orthorhombic PtTi<sub>3</sub>C<sub>2</sub> (101) surface (Cmcm, #63)
functional: ML-DFT (r2SCAN)
WF: 4.18 eV